Values estimated by a neural network for known or invented materials (not first-principles results).

ML-r2SCAN with HSE06 band edges gives Ti on Nb's site in Mg2LaNbO6 (R3) (in the growth that favours it most) (remark: further charges may be stable) an E<sub>form</sub> (E<sub>F</sub> at midgap) of -0.44 eV.